O12Pb4Sc3Zr (I-4) by ML-r2SCAN, without spin-orbit coupling, over all directions -> electron effective mass 2.08 m_e
BaH6O18Sm4Ti4 (P21/c) by ML-r2SCAN -> electron effective mass 6.9 m_e
FN3Pa2 (P42/mcm) by ML-r2SCAN -> electron effective mass 3.0 m_e
LiY2OsO6 (P21/c) by ML-r2SCAN -> electron effective mass 4.3 m_e
Ge2S3Sn (Pnma) by ML-r2SCAN+rVV10 -> electron effective mass 0.39 m_e
CdSc14Se14Te8 (Fdd2) by ML-r2SCAN -> electron effective mass 0.81 m_e
C10H6N4O5Ga (I-4) by ML-r2SCAN+rVV10 -> electron effective mass 14.0 m_e
Na5SbS4Cl2 (Amm2) by ML-r2SCAN+rVV10 -> electron effective mass 1.22 m_e
O6PaPb2Rb3 (P-3m1) by ML-r2SCAN -> electron effective mass 1.53 m_e
Ba6Sc2Te3O18 (Immm) by ML-r2SCAN -> electron effective mass 0.63 m_e
S5H13N3O3 (P-1) by ML-r2SCAN+rVV10 -> electron effective mass 2.25 m_e
Li4O5Ti (I41/a) by ML-r2SCAN -> electron effective mass 2.71 m_e
Ge2O8TmY (C2/m) by ML-r2SCAN -> electron effective mass 1.32 m_e
AlMn4O9 (Imma) by ML-r2SCAN -> electron effective mass 1.79 m_e
YMgF5 (C2/c) by ML-r2SCAN -> electron effective mass 0.84 m_e
AgF6GaH8N2 (Fm-3m) by ML-r2SCAN -> electron effective mass 0.51 m_e